# Neural-network predictions for possibly hypothetical materials

formula & space group & functional & predicted min. direct gap [eV] \\
\hline
KLi3Be2F8 (potassium lithium beryllium fluoride) & Ima2, #46 & ML-HSE06 & 9.52 \\